ML estimates.

ML-DFT-r2SCAN gives Na₅NiSbF₆ [P3̄1c] (at 300 kelvin) a lattice thermal conductivity in 100 nm grains of 1.41 W/(m K). ML-r2SCAN+rVV10 gives CsNa₂ErSn₂Br₁₀ [P222₁] an electron density of states mass of 2.37 m_e.